A fitted model's guesses for real and hypothetical materials.

When Na3B7O12 (space group F-43c) is calculated with ML-HSE06, the predicted band gap is 7.07 eV. We ran ML-HSE06 on FeGeAs2 (space group Ima2) and found that its predicted band gap is 0.24 eV.